These calculated values have been blurred a little, so none is exact.

Density functional theory with approximate DFT-HSE06 puts the E(+1/0) - E_VBM for the complex formed by a substitutional Sn impurity at the In site and a substitutional N impurity at the O site (SnIn–NO) in c-In2O3 at 1.78 eV.
Applied to a substitutional C impurity at the O site (CO) in monoclinic ZrO2 (P21/c, no. 14), approximate DFT-r2SCAN gives the E(+3/-2) - E_VBM as about 2.05 eV.
In this work, the E(+2/+1) - E_VBM for the complex formed by an O monovacancy and a substitutional Fe impurity at the Ti site (VO–FeTi) in antiferrodistortive SrTiO3 (remark: sensitive to the host's soft mode; the perfect host can distort, which the reference lacks) at the approximate DFT-HSE06 level is 0.68 eV.
Property: E(+2/+1) - E_VBM; system: the complex formed by a substitutional Ti impurity at the Hf site and a substitutional Si impurity at the Hf site (TiHf–SiHf) in monoclinic HfO2 (P21/c, no. 14) (remark: the host may rearrange around Si_Hf–Ti_Hf(+2)); approximate DFT-HSE06 value: 0.35 eV.
This section concerns Sn on Zn's site next to Sn on Zn's site in wurtzite ZnO (P63mc) (remark: at or just beyond a band edge in HSE06), whose E(+2/0) - E_VBM in approximate DFT-r2SCAN is 1.97 eV.
If approximate PBE0 is used for the complex formed by a Zn-on-Ga antisite defect and a substitutional Li impurity at the Zn site (ZnGa–LiZn) in InGaZnO4 (P2/m, no. 10, ordered mixed crystal), the resulting E(+1/0) - E_VBM is 0.07 eV.
Entry for the complex formed by Si on a lattice site and Mg on a lattice site (SiC–MgC) in cubic diamond (C): approximate DFT-r2SCAN acceptor ionization energy (0/-1) = 3.36 eV.
Modelling the complex formed by an interstitial Cu atom and a substitutional Mg impurity at the Si site (Cu_i–Mg_Si) in low quartz (SiO2) (remark: the host may rearrange around Mg_Si–Cu_i(-3); Mg_Si–Cu_i(-3) may not be converged; Mg_Si–Cu_i can rearrange into a lower defect) with approximate DFT-r2SCAN, one finds that the E(-1/-3) - E_VBM is about 6.23 eV.
If you need the E(-3/-5) - E_VBM for the complex formed by a Hf monovacancy and a substitutional P impurity at the Si site (VHf–PSi) in HfSiO4 (I41/amd, no. 141) (remark: P_Si–v_Hf(-5) may not be converged; P_Si–v_Hf can rearrange into a lower defect), approximate DFT-r2SCAN gives about 5.42 eV.
In this work, the E(-2/-3) - E_VBM for the complex formed by an O monovacancy and a substitutional Nb impurity at the Hf site (VO–NbHf) in monoclinic HfO2 (P21/c, no. 14) at the approximate DFT-r2SCAN level is about 4.83 eV.
Approximate DFT-HSE06 predicts the E(+1/0) - E_VBM for the complex formed by a substitutional Y impurity at the Al site and a substitutional Mg impurity at the Al site (YAl–MgAl) in corundum (Al2O3) to be about 0.22 eV.
For reference, the approximate DFT-HSE06 E(+1/0) - E_VBM for B on Si's site next to P on Si's site in HfSiO4 (I41/amd) is about 0.38 eV.
Within approximate DFT-r2SCAN, the E(+5/+3) - E_VBM for the complex formed by a substitutional Ti impurity at the Ga site and a substitutional C impurity at the O site (TiGa–CO) in beta-Ga2O3 (C2/m, no. 12) (remark: the host may rearrange around C_O–Ti_Ga(+5); C_O–Ti_Ga(+5) may not be converged) comes to 0.61 eV.
Result for the complex formed by a substitutional Zr impurity at the Y site and a substitutional Si impurity at the Y site (ZrY–SiY) in cubic Y2O3, approximate DFT-HSE06 level, E(+2/0) - E_VBM: 4.19 eV.
With exchange and correlation described by approximate DFT-r2SCAN, the E(+4/+2) - E_VBM for N on O's site next to a vacancy of In in bixbyite In2O3 (Ia-3) is about 0.43 eV.
If you need the E(+2/+1) - E_VBM for the complex formed by a substitutional Ti impurity at the Hf site and a substitutional Sr impurity at the Hf site (TiHf–SrHf) in ferroelectric orthorhombic HfO2 (remark: the host may rearrange around Sr_Hf–Ti_Hf(+2); the host may rearrange around Sr_Hf–Ti_Hf(+1)), approximate DFT-r2SCAN gives 0.18 eV.
